Estimated by a model fitted to DFT

Crystal; Space group; System; Functional; Remark; Result
argutite (GeO2); -; Ga on the Ge sublattice immediately neighbouring an interstitial Fe atom; ML-estimated HSE06; -; binding energy associated with Ga_Ge(-1) + Fe_i(+1) → Ga_Ge–Fe_i(0) 0.61 eV
monoclinic HfO2; P21/c; nearest-neighbor pair of a Cu atom at an interstitial site and a Hf vacancy; estimated HSE06; -; reaction energy gain for v_Hf(-4) + Cu_i(+1) → v_Hf–Cu_i(-3) 3.21 eV
bixbyite Sc2O3; -; +2 state of Fe interstitial; ML-predicted r2SCAN; -; long-range migration barrier 1.28 eV
zinc-blende ZnSe; -; Ca on Zn's site next to Ge on Zn's site; estimated HSE06; -; binding energy (positive if they attract) (Fermi level at mid-gap) 0.16 eV
Hf0.5Zr0.5O2 in hafnia's polar orthorhombic form, with Hf and Zr in alternate (001) planes; -; nearest-neighbor pair of interstitial K and Al on the Zr site; ML-estimated HSE06; -; binding energy of the pair in charge state +1 0.58 eV
wurtzite ZnO; P63mc; extra C atom between lattice sites paired with one Al atom in place of a host Zn atom at nearest-neighbour distance; estimated HSE06; -; pair binding energy for a Fermi level at mid-gap -0.49 eV
C; Fd-3m; first-neighbour pair formed by a single H interstitial and B occupying one C site; ML-HSE06; shallow levels aren't counted; -1/-2 thermodynamic level (from VBM) 5.05 eV
4H-SiC; -; nearest-neighbor pair of a missing silicon atom and silver at a carbon site; ML-estimated HSE06; -; binding energy for E_F pinned at mid-gap 4.95 eV
ZnS; F-43m; Sn on interstitial sites in the +4 charge state, zinc-blende; surrogate r2SCAN; -; rate-limiting migration barrier 1.81 eV
silicon; -; interstitial Mn next to interstitial Na; ML-HSE06; -; binding energy when E_F lies at mid-gap -0.05 eV
zinc-blende InP; -; 1NN complex of Mg substituting for In with Ti at a site normally held by In; ML-predicted HSE06; -; defect-pair binding energy for Mg_In(-1) + Ti_In(0) → Mg_In–Ti_In(-1) 0.02 eV
GaN; P63mc; interstitial P atom in the +1 charge state, wurtzite; ML-r2SCAN; -; migration barrier 1.18 eV
SiO2; -; interstitial Zr with charge +4, α-quartz; ML-predicted HSE06; -; migration barrier 1.1 eV
hexagonal La2O3; -; Te on O's site next to a vacancy of O; estimated HSE06; -; binding energy (positive if they attract) (Te_O(0) + v_O(-2) → Te_O–v_O(-2)) 0.98 eV
ZrO2; -; mobile interstitial Ru, q = +2, monoclinic; ML-estimated r2SCAN; -; migration enthalpy 3.51 eV
α-Al2O3; R-3c; Ga_Al substitutional defect with the S-on-O substitution as its nearest neighbour; ML-predicted HSE06; -; complex binding energy for total charge 0 0.31 eV
wurtzite AlN; -; Ba_Al-Y_Al pair; ML-predicted HSE06; shallow levels aren't counted; location of ε(+2/+1) above the valence band edge 0.13 eV
fluorite CaF2; -; nearest-neighbour pair of P on the Ca sublattice and a single F vacancy; ML-HSE06; -; energy gain upon P_Ca(-1) + v_F(+1) → P_Ca–v_F(0) 1.24 eV
In2O3; Ia-3; manganese migration by the vacancy mechanism, bixbyite, on In's site, paired with a vacancy of In, charge -4; ML-r2SCAN; -; long-range migration barrier 1.9 eV